Predictions of a model fitted to DFT

formula  space group  system  method  remark  result
Tl3LaS3  P3, No. 143  (01-11) slab  ML-r2SCAN+rVV10  -  ionization energy 4.6 eV
LaNdSe3  Pnma, No. 62  (100) slab  ML-r2SCAN+rVV10  -  surface energy 0.7 J/m²
U2Pt21B6  Fm-3m, No. 225  (111) slab  an ML model of the study of adsorption in HSE06+D4 (starting from r2SCAN's structures)  -  adsorption energy of OH by HSE06+D4 -0.9 eV
Li3Lu2In3Ag2Te10  Cmm2, No. 35  -  ML-TASK  -  estimated band gap 1.8 eV
crystalline ScTa/a-Al2O3  -  -  ML-r²SCAN  a learned potential made the glass  unrelaxed work of separation 4.3 J/m²
In0.75Ga0.25As0.1875P0.8125/InAs on GaSb(001)  -  -  ML-HSE06 + spin-orbit coupling  this method failed a lab check  electron barrier from the first layer into the second -0.4 eV
ScNiSb(110) covered by LiI(111)  -  -  ML-r2SCAN+rVV10 with HSE06 band edges  -  valence offset (film less substrate) -3.3 eV
amorphous Fe68B27Si5  -  -  ML-r²SCAN  a learned potential made the glass  formation energy 0.0 eV/atom
ZnP2 (zinc diphosphide)  I4122, No. 98  T = 300 K  ML-r²SCAN  -  isotopically pure lattice thermal conductivity 8 W/(m K)
NiZn2Al  P63/mmc  (10-10) surface  ML-r²SCAN  -  work function 4.4 eV
InP/GaAs0.75Sb0.25 on Al0.625Ga0.375As(001)  -  -  ML-HSE06 + spin-orbit coupling  this method failed a lab check  hole barrier from the first layer into the second -0.7 eV
K2Cd(TeO3)2  R-3m  -  ML-r²SCAN  without LO-TO splitting  highest zone-center phonon 773 cm⁻¹